Machine-learning estimates, not calculations

1. TmIn<sub>3</sub>(110)/Li<sub>2</sub>Te(110): ML-r²SCAN+rVV10 (remark: this method failed a lab check: work of separation) interfacial work of separation 0.94 J/m2
2. Pb(111)/Co<sub>2</sub>Al<sub>9</sub>(101): ML-r²SCAN+rVV10 interfacial work of separation 1.79 J/m2
3. Rb<sub>2</sub>O(111)/BeTe(100): ML-r²SCAN+rVV10 interfacial work of separation 0.53 J/m2
4. ZnSnF<sub>6</sub>(01-12)/Si<sub>3</sub>Ge(112) [diamond structure (110)]: ML-r²SCAN+rVV10 interfacial work of separation 0.86 J/m2
5. TaN(10-10) (P-6m2)/cubic C(111): ML-r²SCAN+rVV10 (remark: this method failed a lab check: work of separation) interfacial work of separation 3.05 J/m2
6. CoAl(110)/α-MoB-type MoB(112) stack: ML-r²SCAN+rVV10 (remark: this method has passed no lab check, and failed one on pairs that react) interfacial work of separation 3.98 J/m2
7. HfTe<sub>3</sub>(001)/Si(100): ML-r²SCAN+rVV10 (remark: this method failed a lab check: work of separation) interfacial work of separation 0.9 J/m2
8. Pm-3m HoTl(110) on I4/mmm Sr2ZnN2(001): ML-r²SCAN+rVV10 (remark: this method failed a lab check: work of separation) interfacial work of separation 1.24 J/m2
9. P(010)/LaFeO<sub>3</sub>(100): ML-r²SCAN+rVV10 interfacial work of separation 0.44 J/m2
10. Cu<sub>6</sub>Sn<sub>5</sub>(001)/HfH<sub>2</sub>(101): ML-r²SCAN+rVV10 interfacial work of separation 1.96 J/m2
11. Ar(110)/Li<sub>2</sub>CeP<sub>2</sub>(0001): ML-r²SCAN+rVV10 interfacial work of separation 0.11 J/m2
12. SnO<sub>2</sub>(100)/AgTaF<sub>6</sub>(001): ML-r²SCAN+rVV10 interfacial work of separation 0.5 J/m2
13. film of cubic SiGe(110) on rhombohedral LiCoO2(10-14): ML-r²SCAN+rVV10 interfacial work of separation 1.35 J/m2
14. Fd-3m LuIr2(111) on F-43m InSb(110): ML-r²SCAN+rVV10 (remark: this method failed a lab check: work of separation) interfacial work of separation 2.12 J/m2
15. Ti<sub>3</sub>B<sub>4</sub>(001)/Au(110): ML-r²SCAN+rVV10 interfacial work of separation 3.47 J/m2
16. ScSe(100)/SiO<sub>2</sub>(001) (P4<sub>3</sub>2<sub>1</sub>2): ML-r²SCAN+rVV10 (remark: this method failed a lab check: work of separation) interfacial work of separation 2.42 J/m2
17. Nb<sub>5</sub>N<sub>6</sub>(10-10)/GeAsSe(001): ML-r²SCAN+rVV10 (remark: this method failed a lab check: work of separation) interfacial work of separation 1.66 J/m2
18. Cm AlGa3N4(010) [wurtzite (11-20)] on I41/a CaZnF4(001): ML-r²SCAN+rVV10 interfacial work of separation 2.14 J/m2
19. Ta<sub>2</sub>C(01-11)/Ag(100): ML-r²SCAN+rVV10 interfacial work of separation 2.61 J/m2
20. Ti<sub>3</sub>AlC<sub>2</sub>(0001)/NaCl(100): ML-r²SCAN+rVV10 (remark: this method failed a lab check: work of separation) interfacial work of separation 0.59 J/m2
21. Fm-3m Rh(100) on Pm-3m LaAlO3(100): ML-r²SCAN+rVV10 (remark: this method failed a lab check: work of separation) interfacial work of separation 2.17 J/m2
22. Fddd TiSi2(111) on Fm-3m ThO2(110): ML-r²SCAN+rVV10 (remark: this method failed a lab check: work of separation) interfacial work of separation 0.98 J/m2
23. Fm-3m NdSb(100) on P4mm BaTiO3(100): ML-r²SCAN+rVV10 (remark: this method failed a lab check: work of separation) interfacial work of separation 1.15 J/m2
24. YPt<sub>2</sub>(111)/TlSbTe<sub>2</sub>(0001): ML-r²SCAN+rVV10 (remark: this method failed a lab check: work of separation) interfacial work of separation 1.27 J/m2